All values below are estimates from a machine-learned model of what the named method would give, not calculations or measurements. Some random noise has been added.

For the incremental binding energy (separate cluster and interstitial minus the combined complex, all neutral) of a vacancy decorated with three Mg on adjacent substitutional sites in Si with an extra Na atom between lattice sites attached, ML-HSE06 yields about 1.7 eV.
Here the binding energy (neutral pair relative to its separate neutral parts, positive if bound) for Y occupying one Si site and one Zn atom in place of a host Si atom in adjacent positions in the SiGe (F-43m) lattice is given by ML-HSE06 as 0.9 eV.
For O on the Si sublattice directly beside the F interstitial in SiGe, ordered as zinc blende (the real alloy is random), we find the ML-HSE06 neutral-state binding energy to be 2.00 eV.
The table lists the ML-HSE06 sequential binding energy (energy with which the preformed neutral cluster holds one further neutral interstitial) for an interstitial H atom trapped by a vacancy whose nearest neighbours include one Se in silicon as 2.6 eV.
The ML-HSE06 data give the neutral-pair binding energy for SiGe (F-43m) containing Ta at a site normally held by Ge and one Sn atom in place of a host Si atom as nearest neighbours as 1.12 eV.
If ML-HSE06 is used for a defect pair in Ge with one vanadium atom in an interstitial position next to the Cl_i defect, the resulting binding energy (separated minus paired, all defects neutral) is 0.2 eV.
The predicted incremental binding energy (separate cluster and interstitial minus the combined complex, all neutral) for one N atom in an interstitial position trapped by a cluster of one Sb substituted next to a vacancy in Si (Fd-3m), using ML-HSE06, is 3.7 eV.
At the ML-HSE06 level, the defect binding energy (pair and separate parts all uncharged, positive means bound) for the nearest-neighbour pair of one Co atom in place of a host Ge atom and interstitial Ta in Ge is 2.29 eV.
Density functional theory with ML-HSE06 puts the binding energy (cost of moving the two defects far apart, all species neutral) for substitutional Zr on the Si site as a nearest neighbour of Co at a site normally held by Ge in SiGe (F-43m) at about 1.5 eV.
With exchange and correlation described by ML-HSE06, the interstitial detachment energy (cost of moving the added interstitial far from the cluster, all species neutral) for a single Zr interstitial attached to a vacant site bordered by four Bi in substitutional positions in Ge (Fd-3m) is 1.1 eV.
For SiGe, ordered as zinc blende (the real alloy is random) containing a single Re atom replacing Ge and Br on the Si sublattice as nearest neighbours, ML-HSE06 gives the pair stabilization energy (energy saved by combining two neutral defects into a neutral complex) as 2.01 eV.
ML-HSE06 | a pair of adjacent defects in germanium comprising C on the Ge sublattice and Ag on the Ge sublattice | pair binding energy (energy of the isolated neutral defects minus that of the neutral pair) | 0.67 eV
Property: binding energy (energy released when two neutral defects form a neutral pair); system: H occupying one Ge site and the Cu-on-Si substitution in adjacent positions in the SiGe, ordered as zinc blende (the real alloy is random) lattice; ML-HSE06 value: 1.4 eV.
Estimated pair binding strength (energy by which the neutral pair lies below its separate neutral constituents) for the Ge monovacancy as a nearest neighbour of Ta on the Si sublattice in SiGe, ordered as zinc blende (the real alloy is random) (ML-HSE06): 2.9 eV.
Within the ML-HSE06 approximation, the binding energy (neutral pair relative to its separate neutral parts, positive if bound) for the nearest-neighbour pair of Co on a host lattice site and an interstitial Pd atom in Ge takes the value 1.5 eV.
